Values estimated by a neural network for possibly hypothetical materials (not calculations):

[ML-r2SCAN+rVV10] La6Hf2GaSnO4 (space group P-4m2): elastic tensor component C12 = 57 GPa
[ML-r2SCAN with spin–orbit coupling] Y3PaP2N8 (space group P-3m1): valence-band spin-splitting strength αv = 0.0000 eV Å
[ML-r2SCAN meta-GGA] Zr2Ni9Zn (space group P4/mmm): ρλ along the worst axis = 40.1 ×10⁻¹⁶ Ω m²
[ML-r2SCAN meta-GGA] NaCaGdF6 (space group P3): band center of the strongest IR absorption = 242 cm^-1
[ML-r2SCAN meta-GGA] Ca7Bi2S10 (space group I2_12_12_1): frequency of the highest phonon mode = 319 cm^-1
[ML-r2SCAN meta-GGA] Sr3HfNi8 (space group R3m): predicted Eg (with SOC) = 0.00 eV
[ML-r2SCAN and HSE06] Mg3Te8Pt6Pb3O37 (space group Ama2): band center of the strongest IR absorption = 556 cm^-1
[ML-r2SCAN meta-GGA] RbSn3IO10 (space group Pnma): hydrostatic pressure coefficient of the energy gap = 78 meV/GPa